GaAs0.0625Sb0.9375/Al0.8125Ga0.1875As0.4375P0.5625 on GaAs(001) by ML-HSE06 with spin–orbit coupling (remark: this method failed a lab check) → valence band lineup (GaAs0.0625Sb0.9375 measured from Al0.8125Ga0.1875As0.4375P0.5625) 1.74 eV
AlAs/InxAl1−xP (x = 0.5625) heterostructure on a (110) ZnS0.375Te0.625 substrate by ML-HSE06 with spin–orbit coupling (remark: this method failed a lab check) → valence band lineup (AlAs measured from In0.5625Al0.4375P) 0.18 eV